{"compound": "CaMgSbBr", "space_group": "R3̄m", "method": "ML-r2SCAN+rVV10", "me* [m0]": 0.44}
{"compound": "Na₃Al(HPO₄)(PO₄)(OH)", "space_group": "C2/m", "method": "ML-r2SCAN meta-GGA", "me* [m0]": 0.51}
{"compound": "AgCoSe2", "space_group": "R3m", "method": "ML-r2SCAN meta-GGA", "me* [m0]": 0.40}
{"compound": "Sr₃Fe₂UO₉", "space_group": "C2/m", "method": "ML-r2SCAN+U", "me* [m0]": 16.6}
{"compound": "ZrTe₂MoPd₂O₁₅", "space_group": "Pmn2₁", "method": "ML-r2SCAN+rVV10", "me* [m0]": 1.11}
{"compound": "Cs₄NaLi₃O₄", "space_group": "P1̄", "method": "ML-r2SCAN meta-GGA", "me* [m0]": 0.51}
{"compound": "Li₄BaN₂", "space_group": "I4₁/amd", "method": "ML-r2SCAN+rVV10, without spin-orbit coupling, over all directions", "me* [m0]": 0.35}
{"compound": "LiYCuIO₆", "space_group": "P1", "method": "ML-r2SCAN meta-GGA", "me* [m0]": 1.23}
{"compound": "Ba4Sb2Se", "space_group": "I-42d", "system": "carriers: both", "method": "ML-HSE06 with spin-orbit coupling where it matters", "me* [m0]": 0.56}
{"compound": "BaMg₂Ti₂O₇", "space_group": "Imm2", "method": "ML-r2SCAN meta-GGA", "me* [m0]": 2.43}
{"compound": "K3Li3MnBr8", "space_group": "I4/mmm", "method": "ML-r2SCAN+U+rVV10", "me* [m0]": 2.10}
{"compound": "Sc₂SnSe₅", "space_group": "P2₁2₁2", "method": "ML-r2SCAN+rVV10", "me* [m0]": 0.43}
{"compound": "Mg₂PdO₄", "space_group": "Imma", "method": "ML-r2SCAN meta-GGA", "me* [m0]": 0.89}
{"compound": "Y₂GePbO₇", "space_group": "Imma", "method": "ML-r2SCAN meta-GGA", "me* [m0]": 0.44}
{"compound": "KCuSi₁₀O₂₁", "space_group": "Pbcm", "method": "ML-r2SCAN meta-GGA", "me* [m0]": 0.65}
{"compound": "LiMnAlF₆", "space_group": "P3̄1c", "method": "ML-r2SCAN+U", "me* [m0]": 0.59}